A fitted model's guesses for known or invented materials.

Compound	Space group	Functional	WF [eV]
(011̄5)-oriented rhombohedral Fe₃In₄Si surface	No. 166	ML-r2SCAN meta-GGA	4.22